ML-r2SCAN+U predicts that Bi1 Cr1 O3 in No. 15 has a G-modulus of 83 GPa.
ML-r2SCAN gives Ga1 Ge2 In2 Pt1 Sc3 in No. 38 a G-modulus of 42.0 GPa.
ML-r2SCAN predicts that a single Zn ↔ Be site swap in Be5 Zn3 in No. 123 (charge: 0) has a site-exchange energy for two neighboring atoms of 0.00 eV.
ML-r2SCAN+rVV10 gives Zr3Co2Ga3 in Cmcm a predicted energy gap of 0.00 eV.
ML-HSE06 gives Tm3Os3Rh8B in Pm-3m (remark: 4f levels left out) a predicted energy gap of 0.00 eV.
ML-r2SCAN+rVV10 gives a Cu1 Dy2 Na1 Se4(001) slab in No. 63 a surface formation energy of 0.62 J m-2.
ML-r2SCAN gives Au1 Cr7 In2 Mo3 Rh4 in No. 12 a predicted energy gap of 0.00 eV.
ML-HSE06 + spin-orbit coupling predicts that the InxAl1−xSb (x = 0.6875)/InP1−xSbx (x = 0.375) heterojunction, strained to GaSb (001) (remark: this method failed a lab check) has an E_v(In0.6875Al0.3125Sb) - E_v(InP0.625Sb0.375) of 0.50 eV.
ML-r2SCAN gives La3 O24 Sn8 in No. 187 a free-carrier plasma frequency of 0.44 eV.
ML-r2SCAN and r2SCAN+rVV10 gives Cd2 Mg1 S2 Se1 in No. 36 an ε_∞ of 4.99.
ML-r2SCAN predicts that tellurium dissolved at low concentration in Sn in No. 141 has a ΔH_sol (elemental solute reference) of -0.14 eV.
ML-HSE06 predicts that Hg1 Pb1 Se2 in No. 156 has an ε_∞ of 10.8.